Learned estimates of DFT results for materials that may not exist (not first-principles results):

Formula & Symmetry & Case & Method & Remark & Result \\
\hline
Lu6In5AlO18 & Cm & (22-3) slab & ML-r²SCAN & - & γ_surf 1.11 J/m2 \\
Rb2KPaSe4 & P2/m & - & ML-r2SCAN+rVV10, quasi-harmonic to first order & - & average linear CTE at room temperature (r2SCAN) 20.0 10⁻⁶/K \\
aluminum (111)/yttrium tantalate (−111) interface & - & - & ML-r2SCAN+rVV10 & this method failed a lab check & ideal work of separation 0.88 J/m2 \\
GeF4 (germanium tetrafluoride) & C222_1 & - & ML-r²SCAN & - & electron effective mass m* 0.72 m_0 \\
Ti3SnN & P4/mmm & - & ML-r2SCAN+rVV10 & - & bulk modulus 156 GPa \\
GaSb0.3125As0.6875/In0.25Ga0.75As0.5Sb0.5 heterostructure, strained to In0.34Al0.66As (110) & - & - & ML-HSE06 + SOC & this method failed a lab check & ΔEc (In0.25Ga0.75As0.5Sb0.5 relative to GaAs0.6875Sb0.3125) 0.08 eV \\
amorphous Si0.92Ta0.08O1.085N0.637 & - & - & ML-r2SCAN+rVV10 & a learned potential made the glass & gravimetric density 3.18 g/cm3 \\
Ga4As3P & P-43m & Si on Ga's site & ML-HSE & further charges may be stable & transition level ε(0/1+) measured from the VBM 1.66 eV \\
K4Ag2AsP & Amm2 & - & ML-r2SCAN+rVV10 & - & electron effective mass m* 0.39 m_0 \\
Hf2Pd/O-terminated diamond (111) Schottky junction & - & - & ML-r2SCAN with HSE06 band edges & this method failed a lab check & n-type Schottky barrier 3.18 eV \\
LaYSb2Se6 & P21/c & - & ML-HSE06 with spin-orbit coupling where it matters, averaged at 300 K, over all directions & - & HSE06 mean hole effective mass mh* 0.58 m_0 \\
In & I4/mmm & dilute Al solute & ML-r²SCAN & - & solution energy relative to the elemental solute 0.55 eV \\